TiPdGe/GaN(10-10) stack by ML-DFT-r2SCAN => specific interface energy γi 0.78 J/m^2
K4Y3ErSe8 [R-3m, #166] by ML-r2SCAN+rVV10 (remark: without LO-TO splitting) => highest Γ-point phonon frequency 211 1/cm
Tl2UO4 [I4/mmm] by ML-r2SCAN+rVV10 => bulk modulus K 52 GPa
Sc3RuC4 on AlAs(110) by ML-r2SCAN with HSE06 band edges (remark: this method failed a lab check) => φBn 0.61 eV